Surrogate-model predictions

ML-predicted r2SCAN+rVV10 predicts that P3_121 Se (10-10) on P3_121 BeF2 (10-11) has a work of separation of 0.25 J m-2. ML-predicted r2SCAN+rVV10 predicts that Cmcm NiB(010) on I-4 ZnGa2Te4(001) (remark: this method failed a lab check: work of separation) has a work of separation of 1.28 J m-2. ML-predicted r2SCAN+rVV10 predicts that P6_3/mmc Cd (10-11) on Fm-3m TiN (100) has a work of separation of 0.99 J m-2. ML-predicted r2SCAN+rVV10 gives C2/m In2Ge2O7 (010) on P-3m1 ZrS2 (0001) a work of separation of 0.36 J m-2. ML-predicted r2SCAN+rVV10 predicts that C2/m Gd3BiO3 (100) on F-43m ZnS (100) has a work of separation of 1.14 J m-2. ML-predicted r2SCAN+rVV10 gives Cmcm NiB (010) on Pm-3m PrB6 (111) a work of separation of 2.05 J m-2. ML-predicted r2SCAN+rVV10 gives I4/mmm OsAl2 (001) on I4/mcm TlInTe2 (211) a work of separation of 1.07 J m-2. ML-predicted r2SCAN+rVV10 gives F-43m TiNiSn(100) on P4/nmm BaHCl(101) a work of separation of 1.33 J m-2. ML-predicted r2SCAN+rVV10 predicts that Pnnm Ti2Se (110) on P-3m1 PtTe2 (0001) has a work of separation of 1.95 J m-2. ML-predicted r2SCAN+rVV10 predicts that I4/mmm TaNi2 (110) on Fm-3m Ca (110) has a work of separation of 2.25 J m-2. ML-predicted r2SCAN+rVV10 gives Pnma LaRhO3(110) on P42/mnm SnO2(101) a work of separation of 1.97 J m-2. ML-predicted r2SCAN+rVV10 gives C2/m TaAs2(10-1) on I41md NbAs(001) a work of separation of 3.31 J m-2. ML-predicted r2SCAN+rVV10 predicts that Mo2N (101) covered by Hf (0001) (remark: this method has passed no lab check, and failed one on pairs that react) has a work of separation of 4.8 J m-2. ML-predicted r2SCAN+rVV10 predicts that R-3m Y2C (0001) on Im-3m Li (110) has a work of separation of 1.3 J m-2. ML-predicted r2SCAN+rVV10 predicts that Pnma NiGe (001) on R-3m GaGeTe (0001) (remark: this method failed a lab check: work of separation) has a work of separation of 0.42 J m-2. ML-predicted r2SCAN+rVV10 gives Pm-3m TmTl (110) on P-3m1 SrZn2As2 (0001) (remark: this method failed a lab check: work of separation) a work of separation of 1.55 J m-2.